# Output of a DFT surrogate for real and hypothetical materials

Q: What does ML-r2SCAN+rVV10 give for the (112) surface of Na3LiU3S8 [Cm]?
A: The VBM depth below vacuum is 4.44 eV.

Task: estimate the ML-r2SCAN+U+rVV10 result for the (001) face of Cu1 O3 Sn1 [P2₁/m, monoclinic].
Answer: VBM depth below vacuum 7.13 eV

Q: What does ML-r²SCAN give for the (101) surface of In2Si2O7 [P43212]?
A: The VBM depth below vacuum is 7.37 eV.

Task: estimate the ML-r2SCAN+rVV10 result for the (121) face of Ge1 S1 [P4₂/m, tetragonal].
Answer: VBM depth below vacuum 5.34 eV

Q: What does ML-r²SCAN give for the (101̄8) face of As1 Ba4 N2 P1 Zn2 [P6/mmm, hexagonal]?
A: The VBM depth below vacuum is 2.58 eV.

Q: What does ML-r2SCAN+rVV10 give for the (203) face of Hf1 S3 Sn1 [Pnma, orthorhombic]?
A: The VBM depth below vacuum is 5.58 eV.

Task: estimate the ML-r²SCAN result for the (100) face of N3 Nd2 Y1 [C2/m, monoclinic] (remark: 4f levels left out).
Answer: VBM depth below vacuum 3.15 eV

Q: What does ML-r²SCAN give for the (110) face of CHAgO₂ [Pccn, orthorhombic]?
A: The VBM depth below vacuum is 5.76 eV.

Task: estimate the ML-r2SCAN+rVV10 result for the (100) face of Al2 Ca1 O4 [Pnma, orthorhombic].
Answer: VBM depth below vacuum 3.96 eV

Q: What does ML-r2SCAN+rVV10 give for the (010) face of Cd1 S4 Zn3 [Pmn2₁, orthorhombic]?
A: The VBM depth below vacuum is 6.29 eV.

Q: What does ML-r²SCAN give for the (112) face of Ba2 Bi2 O5 [P2₁/c, monoclinic]?
A: The VBM depth below vacuum is 4.42 eV.

Q: What does ML-r2SCAN+rVV10 give for the (0001) face of Na2 Te1 [P3̄m1, trigonal]?
A: The VBM depth below vacuum is 3.89 eV.

Q: What does ML-r²SCAN give for the (210) face of O7 Sc4 Sn1 [Pmn2₁, orthorhombic]?
A: The VBM depth below vacuum is 5.45 eV.

Q: What does ML-r²SCAN give for the (010) surface of Cu2MgSnS4 [Pmn21]?
A: The VBM depth below vacuum is 5.26 eV.

Q: What does ML-r2SCAN+rVV10 give for the (101̄) face of Ge1 Pb2 S2 Te2 [P2₁/m, monoclinic]?
A: The VBM depth below vacuum is 4.87 eV.

Task: estimate the ML-r²SCAN result for the (31-1) surface of KBi(CO3)2 [C2/c].
Answer: VBM depth below vacuum 6.37 eV

Q: What does ML-r2SCAN+rVV10 give for the (010) surface of MgGa2I8 [C2/m]?
A: The VBM depth below vacuum is 6.57 eV.

Task: estimate the ML-r2SCAN+rVV10 result for the (0001) face of As1 Ga2 Te1 [P3̄m1, trigonal].
Answer: VBM depth below vacuum 4.97 eV

Q: What does ML-r2SCAN+rVV10 give for the (100) face of As3 Sb1 Th3 [P2₁3, cubic]?
A: The VBM depth below vacuum is 4.36 eV.

Task: estimate the ML-r2SCAN+rVV10 result for the (120) face of Ca10 S18 Sr5 [P4/m, tetragonal].
Answer: VBM depth below vacuum 4.21 eV

Task: estimate the ML-r²SCAN result for the (230) face of Al2 Li1 N4 Nb1 [Pmn2₁, orthorhombic].
Answer: VBM depth below vacuum 5.22 eV

Q: What does ML-r2SCAN+rVV10 give for the (301) surface of Ra3MgCd2Te4Se2 [P-1]?
A: The VBM depth below vacuum is 4.72 eV.

Task: estimate the ML-r²SCAN result for the (213̄4) face of O6 Sc1 V3 [R3̄, rhombohedral].
Answer: VBM depth below vacuum 3.76 eV

Task: estimate the ML-r²SCAN result for the (001) face of As1 Nb1 O5 [C2/m, monoclinic].
Answer: VBM depth below vacuum 8.80 eV